These calculated values have been blurred a little, so none is exact.

We consider Pb in Mo at 650 K, for which the approximate DFT (r2SCAN) free energy of segregation to grain boundaries is -1.4 eV.
Using approximate r2SCAN with hybrid band edges, we find that the electron barrier for an amorphous Al2Mg2O5 gate dielectric on Ga2AsP (remark: a learned potential made the glass; this method failed its lab check) is about 1.6 eV.
For a NiSi contact on GaAs(110) (remark: this method failed a lab check: a barrier's change between two contacts on one III–V crystal; this method failed a lab check: a barrier's change between two nitrides or other such compounds on Si or Ge), we find the approximate r2SCAN with HSE06 band edges hole barrier to be about 0.67 eV.
The approximate DFT (r2SCAN) segregation energy at the deepest site for W in Mo at 900 K is about -0.10 eV.
The metastable transition level below conduction band (-4/-5) obtained with approximate hybrid DFT (HSE06) for a defect pair of boron at the beryllium position and a vacancy on the beryllium sublattice in wurtzite beryllium monoxide (P6_3mc) (remark: some electrons of B_Be–v_Be(-5) may be the host's own; B_Be–v_Be(-5) may not be converged) is 0.46 eV.
The entry for BaBr2(100) (Pnma) deposited on Ba3W2O9(01-12) (R-3c) records the approximate r2SCAN+rVV10 with HSE06 band edges valence offset (film less substrate) as 0.15 eV.
The predicted binding energy (positive if they attract) (between neutral defects) for a defect pair of a vacancy on the oxygen sublattice and an interstitial hydrogen atom in rhombohedral perovskite lanthanum aluminium oxide (remark: the atom fills the vacancy), using approximate hybrid DFT (HSE06), is 4.12 eV.
Density functional theory with approximate hybrid DFT (HSE06) puts the binding energy (positive if they attract) (between neutral defects) for a defect pair of calcium at the hafnium position and yttrium at the hafnium position in monoclinic hafnium(IV) oxide (P2_1/c) (remark: the host may rearrange around Ca_Hf–Y_Hf(0); the host may rearrange around Ca_Hf(0)) at 0.7 eV.
The predicted segregation energy (from the interior of Si) for the Si0.75Ge0.25/Si(001) heterojunction with Mg on an interfacial Ge or Si site (1.69 x 10^14 cm^-2) (remark: the alloy is an ordered stand-in), using approximate DFT (r2SCAN), is -0.27 eV.
Using approximate hybrid DFT (HSE06), we find that the transition level below conduction band (+2/0) for a defect pair of chlorine at the sulfur position and an interstitial hydrogen atom in tungstenite (tungsten(IV) sulfide) (P6_3/mmc) is about 0.7 eV.
In this work, the metastable transition level below conduction band (+2/+1) for a defect pair of fluorine at the carbon position and titanium at the silicon position in 4H-carborundum (P6_3mc) at the approximate hybrid DFT (HSE06) level is about 2.31 eV.
Note on the scandium–vacancy pair moving on the zinc sublattice in zinc blende ZnSe (F-43m, singly negative): migration barrier (in all three dimensions) with approximate hybrid DFT (HSE06) is about 1.3 eV.
Turning to interstitial hafnium diffusion in α-quartz silicon(IV) oxide (P3_221, net charge +4) (remark: r2SCAN's barrier changed by +0.37 eV from the smaller supercell to the larger, so it may not be converged in the cell's size), the approximate DFT (r2SCAN) upper bound on the migration barrier (in all three dimensions) amounts to about 1.61 eV.
Entry for Al on Si's site next to interstitial Cr in diamond cubic Si (Fd-3m): approximate hybrid DFT (HSE06) binding energy (positive if they attract) (Al_Si(-1) + Cr_i(+1) → Al_Si–Cr_i(0)) = about 0.89 eV.
